ML-r2SCAN with HSE06 band edges gives a magnesium-on-antimony antisite defect (Mg$_{\mathrm{Sb}}$) in orthorhombic FrMgSb in Pnma (remark: further charges may be stable) a transition level above valence band (0/-1) of 1.08 eV.

ML-DD-RSH-CAM predicts that a lithium atom occupying a strontium lattice site (Li$_{\mathrm{Sr}}$) in monoclinic Sr$_2$In$_2$O$_5$ in C2/m (remark: further charges may be stable) has a transition level above valence band (0/-1) of 1.77 eV.

ML-r2SCAN+rVV10 with HSE06 band edges predicts that Ru on Dy's site in RbDyS2 in R-3m (remark: further charges may be stable; 4f levels left out) has a transition level above valence band (0/-1) of 2.05 eV.

ML-DFT-HSE06 predicts that a nitrogen-on-oxygen antisite defect (N$_{\mathrm{O}}$) in orthorhombic Zn$_2$AlO$_2$N in Cmc2$_1$ (remark: further charges may be stable) has a transition level above valence band (0/-1) of 1.31 eV.

ML-DFT-HSE06 gives a rhodium atom occupying a nitrogen lattice site (Rh$_{\mathrm{N}}$) in hexagonal magnesium cyanamide in P6$_3$/mmc (remark: further charges may be stable) a transition level above valence band (0/-1) of 3.12 eV.

ML-r2SCAN with HSE06 band edges predicts that Pd at the Dy position in Bi3 Dy1 O14 Si4 in R3m (remark: further charges may be stable; 4f levels left out) has a transition level above valence band (0/-1) of 1.66 eV.

ML-DFT-HSE06 predicts that an antimony atom occupying a tellurium lattice site (Sb$_{\mathrm{Te}}$) in trigonal ZnBeTe$_2$ in P3m1 (remark: further charges may be stable) has a transition level above valence band (0/-1) of 0.29 eV.

ML-DFT-HSE06 predicts that the oxygen vacancy (V$_{\mathrm{O}}$) in orthorhombic Lu$_5$Y$_3$O$_{12}$ in I2$_1$2$_1$2$_1$ (remark: further charges may be stable) has a transition level above valence band (0/-1) of 5.41 eV.

ML-r2SCAN with HSE06 band edges predicts that the thallium vacancy (V$_{\mathrm{Tl}}$) in trigonal BaTl$_2$SnAs$_4$ in P3$_1$21 (remark: further charges may be stable) has a transition level above valence band (0/-1) of 0.04 eV.

ML-DFT-HSE06 predicts that a nitrogen atom occupying a selenium lattice site (N$_{\mathrm{Se}}$) in monoclinic antimony triselenide in C2/m (remark: further charges may be stable) has a transition level above valence band (0/-1) of 0.00 eV.

ML-r2SCAN with HSE06 band edges gives a magnesium atom occupying an aluminum lattice site (Mg$_{\mathrm{Al}}$) in rhombohedral BaAl$_2$O(BO$_3$)$_2$ in R32 (remark: further charges may be stable) a transition level above valence band (0/-1) of 2.09 eV.

ML-r2SCAN with HSE06 band edges gives Al on Zr's site in ZrO2 in Pbca (remark: further charges may be stable) a transition level above valence band (0/-1) of 1.13 eV.

ML-DFT-HSE06 gives a lead-on-selenium antisite defect (Pb$_{\mathrm{Se}}$) in orthorhombic lead selenide in Pnma (remark: further charges may be stable) a transition level above valence band (0/-1) of 0.85 eV.

ML-r2SCAN with HSE06 band edges gives a tungsten atom occupying a rhenium lattice site (W$_{\mathrm{Re}}$) in monoclinic Li$_5$ReO$_6$ in C2/m (remark: further charges may be stable) a transition level above valence band (0/-1) of 1.21 eV.

ML-DD-RSH-CAM gives a carbon atom occupying a sulfur lattice site (C$_{\mathrm{S}}$) in monoclinic BaBiBS$_4$ in C2/m (remark: further charges may be stable) a transition level above valence band (0/-1) of 1.99 eV.

ML-DD-RSH-CAM gives the nitrogen vacancy (V$_{\mathrm{N}}$) in monoclinic BaLaMnN$_4$ in P2$_1$/m (remark: further charges may be stable) a transition level above valence band (0/-1) of 2.55 eV.

ML-DFT-HSE06 predicts that Co on Rh's site in Ca3(RhO3)2 in R-3c (remark: further charges may be stable) has a transition level above valence band (0/-1) of 1.10 eV.

ML-DFT-HSE06 gives Mn on Hf's site in Na2HfSi2O7 in P-1 (remark: further charges may be stable) a transition level above valence band (0/-1) of 2.16 eV.

ML-r2SCAN+rVV10 with HSE06 band edges gives Cs vacancy in CsCdI3 in P63/mmc (remark: further charges may be stable) a transition level above valence band (0/-1) of 0.69 eV.

ML-DFT-HSE06 gives an aluminum atom occupying a germanium lattice site (Al$_{\mathrm{Ge}}$) in monoclinic C$_3$GeO$_8$ in P2 (remark: further charges may be stable) a transition level above valence band (0/-1) of 1.06 eV.

ML-r2SCAN with HSE06 band edges predicts that Fe on Zn's site in Zn2SeS in R3m (remark: further charges may be stable) has a transition level above valence band (0/-1) of 2.58 eV.

ML-DFT-HSE06 predicts that a native oxygen interstitial (O$_{\mathrm{i}}$) in rhombohedral Cr$_2$W$_3$O$_{12}$ in R-3 (remark: further charges may be stable) has a transition level above valence band (0/-1) of 2.47 eV.

ML-DD-RSH-CAM gives a praseodymium atom occupying an arsenic lattice site (Pr$_{\mathrm{As}}$) in triclinic FeSi$_2$As$_4$ in P1 (remark: further charges may be stable; 4f levels left out) a transition level above valence band (0/-1) of 0.71 eV.

ML-r2SCAN with HSE06 band edges gives an oxygen atom occupying an arsenic lattice site (O$_{\mathrm{As}}$) in hexagonal AlInGaAs$_3$ in P6$_3$/mmc (remark: further charges may be stable) a transition level above valence band (0/-1) of 0.53 eV.

ML-DD-RSH-CAM gives Be on B's site in Sc7BN8 in Cm (remark: further charges may be stable) a transition level above valence band (0/-1) of 0.13 eV.

ML-DFT-HSE06 gives a gallium atom occupying a germanium lattice site (Ga$_{\mathrm{Ge}}$) in orthorhombic Cu$_2$CdGeTe$_2$Se$_2$ in Fmm2 (remark: further charges may be stable) a transition level above valence band (0/-1) of 0.03 eV.

ML-DFT-HSE06 predicts that N vacancy in SrSn7N10 in Pc (remark: further charges may be stable) has a transition level above valence band (0/-1) of 1.76 eV.

ML-r2SCAN with HSE06 band edges gives a thallium-on-silicon antisite defect (Tl$_{\mathrm{Si}}$) in orthorhombic Mg$_2$Tl$_4$Si$_5$O$_{18}$ in Cccm (remark: further charges may be stable) a transition level above valence band (0/-1) of 1.54 eV.

ML-r2SCAN+rVV10 with HSE06 band edges predicts that a nitrogen atom occupying an oxygen lattice site (N$_{\mathrm{O}}$) in orthorhombic antimony(III) oxyfluoride in Pnma (remark: further charges may be stable) has a transition level above valence band (0/-1) of 0.90 eV.

ML-r2SCAN with HSE06 band edges predicts that a carbon atom occupying an arsenic lattice site (C$_{\mathrm{As}}$) in orthorhombic zinc monoarsenide (remark: further charges may be stable) has a transition level above valence band (0/-1) of 0.00 eV.

ML-r2SCAN with HSE06 band edges predicts that an iodine atom occupying an oxygen lattice site (I$_{\mathrm{O}}$) in tetragonal Mg$_2$Zr$_3$V$_6$NiO$_{24}$ in I-4m2 (remark: further charges may be stable) has a transition level above valence band (0/-1) of 3.77 eV.

ML-r2SCAN with HSE06 band edges predicts that a lithium atom occupying a magnesium lattice site (Li$_{\mathrm{Mg}}$) in orthorhombic Mg$_3$HgO$_4$ in Cmmm (remark: further charges may be stable) has a transition level above valence band (0/-1) of 0.49 eV.